Cu/Ge site exchange in Cu3GeAsPS10 in P2_1/m (charge: 0) was studied in ML-DFT-r2SCAN, where its close anti-site pair energy equals 1.34 eV.